LaLiTeSe in P2₁/c
functional: ML-r2SCAN+rVV10
elastic stiffness constant C33: 75 GPa